A fitted model's guesses for possibly hypothetical materials.

We ran ML-HSE06 hybrid DFT on Ca2ScAgO6 [P21/c] and found that its estimated band gap is 2.73 eV.
When Ir6ZnAl5 [#71] is calculated with ML-r2SCAN meta-GGA, the estimated band gap is 0.00 eV.
When TiNi2Ga in contact with BAs(110) is calculated with ML-r2SCAN meta-GGA, the specific interface energy γ_i is 1.06 J/m^2.
When a Zr2TaCo2(001) slab [#71] is calculated with ML-r2SCAN meta-GGA, the energy of hydrogen adsorption with the regularized-restored SCAN (r²SCAN) functional is -0.98 eV.